Learned estimates of DFT results (not calculations).

We ran ML-r²SCAN+rVV10 on ML PtTe₂/Mg(10-10) and found that its unrelaxed work of separation W_sep is 0.8 J/m².

When ML BiOCl/VN(100) is calculated with ML-r²SCAN+rVV10, the unrelaxed work of separation W_sep is 0.4 J/m².

When ML PtS₂/Cu(100) is calculated with ML-r²SCAN+rVV10, the unrelaxed work of separation W_sep is 1.4 J/m².

When ML SnS/PtTe₂ is calculated with ML-r²SCAN+rVV10, the unrelaxed work of separation W_sep is 0.4 J/m².

When ML SnSe₂/TiN(100) is calculated with ML-r²SCAN+rVV10, the unrelaxed work of separation W_sep is 1.2 J/m².

When ML GaS/Ta(111) is calculated with ML-r²SCAN+rVV10, the unrelaxed work of separation W_sep is 5.8 J/m².

When ML α-In₂Se₃ (octahedral In down)/TaSe₂ is calculated with ML-r²SCAN+rVV10, the unrelaxed work of separation W_sep is 0.2 J/m².

We ran ML-r²SCAN+rVV10 on ML phosphorene/In(101) and found that its unrelaxed work of separation W_sep is 0.5 J/m².

When ML HfSe₂/Cu(110) is calculated with ML-r²SCAN+rVV10, the unrelaxed work of separation W_sep is 1.0 J/m².

We ran ML-r²SCAN+rVV10 on monolayer TiS3 on Au(110) and found that its unrelaxed work of separation W_sep is 0.8 J/m².

We ran ML-r²SCAN+rVV10 on ML GaTe/Ir(110) and found that its unrelaxed work of separation W_sep is 1.6 J/m².

We ran ML-r²SCAN+rVV10 on ML WSSe (S side down)/Os(10-10) and found that its unrelaxed work of separation W_sep is 1.6 J/m².

When ML GeSe/ZrSiS is calculated with ML-r²SCAN+rVV10, the unrelaxed work of separation W_sep is 0.4 J/m².

We ran ML-r²SCAN+rVV10 on ML Bi₂Te₃/RhTe₂ and found that its unrelaxed work of separation W_sep is 0.3 J/m².

When ML α-In₂Se₃ (octahedral In down)/Co(10-10) is calculated with ML-r²SCAN+rVV10, the unrelaxed work of separation W_sep is 3.1 J/m².

When monolayer α-In2Se3 (octahedral In down) on TaS2 is calculated with ML-r²SCAN+rVV10, the unrelaxed work of separation W_sep is 0.3 J/m².